Surrogate-model predictions

Q: What does surrogate HSE06 give for a calcium–rhenium defect pair (CaZn–ReZn) in zincite (zinc monoxide)?
A: The binding energy (positive if they attract) (Ca_Zn(0) + Re_Zn(+2) → Ca_Zn–Re_Zn(+2)) is 0.12 eV.